Learned estimates of DFT results

When La30C56N14 glass (at.%, 2.196 g/cm3) is calculated with ML-r2SCAN+rVV10 (remark: a learned potential made the glass), the mean bond distance is 2.237 Å.
When amorphous Ti47La35Ta18 oxide is calculated with ML-r2SCAN+rVV10 (remark: a learned potential made the glass), the mean bond distance is 2.192 Å.
When Ga40S60 glass is calculated with ML-r2SCAN+rVV10 (remark: a learned potential made the glass), the mean bond distance is 2.301 Å.
We ran ML-r2SCAN+rVV10 on Al2O3–SnO2 glass (34.2 mol% Al2O3, 65.8 mol% SnO2) (remark: a learned potential made the glass) and found that its mean bond distance is 1.955 Å.